Estimates from a network trained on simulations for known or invented materials (not calculations):

We ran ML-DFT-r2SCAN on Sr2InSi5 (space group #55) and found that its imaginary part of the interband dielectric function at 1.25 eV is 35.1.